According to ML-r2SCAN, orthorhombic SrAuAl2Si in Imm2 has an interband ε_2 at 5 eV of 6.10.